{"compound": "ML MoS2 on a TaS2 electrode", "method": "ML-r2SCAN+rVV10 with HSE06 band edges", "remark": "this method failed a lab check", "electron barrier height [eV]": 1.71}
{"compound": "ML Bi2Se3 on a Rh(110) electrode", "method": "ML-r2SCAN+rVV10 with HSE06 band edges", "remark": "this method failed a lab check", "electron barrier height [eV]": -0.49}
{"compound": "ML WSe2 on a W(110) electrode", "method": "ML-r2SCAN+rVV10 with HSE06 band edges", "remark": "this method failed a lab check", "electron barrier height [eV]": 0.77}
{"compound": "ML MoSSe (Se side down) on a Ti2CCl2 electrode", "method": "ML-r2SCAN+rVV10 with HSE06 band edges", "remark": "this method failed a lab check", "electron barrier height [eV]": 1.10}
{"compound": "monolayer WSi2N4 on Sn(100)", "method": "ML-r2SCAN+rVV10 with HSE06 band edges", "remark": "this method failed a lab check", "electron barrier height [eV]": 1.08}
{"compound": "ML ZrSe3 on a CuZn(110) electrode", "method": "ML-r2SCAN+rVV10 with HSE06 band edges", "remark": "this method failed a lab check", "electron barrier height [eV]": 0.27}
{"compound": "ML MoSSe (S side down) on a Hf(10-10) electrode", "method": "ML-r2SCAN+rVV10 with HSE06 band edges", "remark": "this method failed a lab check", "electron barrier height [eV]": 0.98}
{"compound": "monolayer PtTe2 on V(110)", "method": "ML-r2SCAN+rVV10 with HSE06 band edges", "remark": "this method failed a lab check", "electron barrier height [eV]": 1.06}
{"compound": "monolayer HfSe2 on TiN(100)", "method": "ML-r2SCAN+rVV10 with HSE06 band edges", "remark": "this method failed a lab check", "electron barrier height [eV]": 0.14}
{"compound": "monolayer PtTe2 on PtTe", "method": "ML-r2SCAN+rVV10 with HSE06 band edges", "remark": "this method failed a lab check", "electron barrier height [eV]": 0.79}
{"compound": "ML SnS on a Td-WTe2 electrode", "method": "ML-r2SCAN+rVV10 with HSE06 band edges", "remark": "this method failed a lab check", "electron barrier height [eV]": 1.59}
{"compound": "monolayer BiOI on NbS2", "method": "ML-r2SCAN+rVV10 with HSE06 band edges", "remark": "this method failed a lab check", "electron barrier height [eV]": 1.31}